compound, symmetry, system, theory, remark, result
solid solution of thallium in aluminum at a temperature of 400 K, -, -, ML-r²SCAN, -, free energy of grain boundary segregation -0.77 eV
amorphous Y69Bi31 oxide, -, -, ML-r²SCAN, a learned potential made the glass, static dielectric constant ε_0 20.5
LaPt2 on a Ge(110) substrate, -, -, ML-r2SCAN with HSE06 band edges, this method failed a lab check, Φ_Bn 0.57 eV
C6H7SiI2NO, P-1, -, ML-r2SCAN+rVV10, -, shear modulus μ 4.51 GPa
BiTe2O5(OH) bilayer, -, -, ML-r2SCAN+rVV10, this method failed a lab check, work of adhesion 0.411 J/m²
La2Sb3Zn2, Cmcm, -, ML-r²SCAN, -, predicted energy gap 0.00 eV
"InxAl1−xAs (x = 0.5625)/In0.625Al0.3125Ga0.0625As heterojunction, (001) orientation, at the in-plane lattice constant of GaP", -, -, ML-HSE06 + spin-orbit coupling, this method failed a lab check, conduction-band edge of In0.625Al0.3125Ga0.0625As above that of In0.5625Al0.4375As -0.11 eV
"KxNa1−xTaO3 (x = 0.5)/YInO3 heterojunction, (001) orientation, at the in-plane lattice constant of PbSnO3", -, -, an ML model of a dielectric-dependent hybrid + spin-orbit coupling, this method failed a lab check, conduction-band edge of YInO3 above that of K0.5Na0.5TaO3 1.07 eV
C4H6N2O6, P-1, -, ML-r2SCAN+rVV10, -, CBM effective mass 4.8 m_e
"film of crystalline NbScC2 on Al2O3, with 7 O/nm² at the interface", -, -, ML-r²SCAN, a learned potential made the glass; this method failed a lab check, "effective gate work function φ_m,eff 4.27 eV"
amorphous Ta61Se31Mg8 oxide, -, -, ML-r²SCAN, a learned potential made the glass, predicted band gap (tail states included) 3.34 eV
ZnBeTe2 (zinc beryllium telluride), P3m1, Al_Be center, ML-HSE, further charges may be stable, (0/+) donor level above the valence band 2.03 eV